Estimates, from a fitted model

# ML-estimated average atomic volume [Å³/atom]; ML-estimated shear modulus [GPa]; ML-estimated bulk modulus [GPa]; ML-estimated Debye temperature Θ_D [K]
Ga2Rb2As3 (P21/c): 28.9 15.9 29.7 206
PtFe2Br8: 28.8 7.9 13.9 133
ReB3H4N2Cl4: 15.59 9.0 14.4 215
holmium oxytelluride: 18.84 43.8 91 275
V2TaCsO8: 17.02 27.5 44.2 300
Ta7.92V0.08N: 16.50 89 229 263
AgPbS3Se: 23.7 15.8 33.7 180
MgH2CO3: 9.91 27.1 47.6 506
Bi6In2La5I3O18: 18.51 32.2 65 250
Co3P3PbO12: 11.79 49.1 92 462
Ag2Si6O13 (C2/m): 12.96 36.9 79 455
Mo2H4C6Se4F5: 15.36 7.3 13.7 185
Pr2SiO4CN2: 13.52 45.8 95 397
Nb3LiCa2O10: 12.48 58 110 475
In4Mn2Si5O18: 11.79 62 152 512
Ag3Ca: 21.0 21.4 62 209